## BaTi$_{3}$Ga$_{5}$ (R3m, rhombohedral)
ML-r²SCAN results
plasma frequency: 2.13 eV

## Ba$_{2}$SnTe$_{2}$Au$_{4}$ (R-3m, rhombohedral)
ML-r²SCAN results
plasma frequency: 2.48 eV

## Ti$_{9}$BiSn$_{2}$ (P4/mmm, tetragonal)
ML-r²SCAN results
plasma frequency: 2.27 eV

## CaAu$_{4}$Sb (Pmma, orthorhombic)
ML-r²SCAN results
plasma frequency: 4.24 eV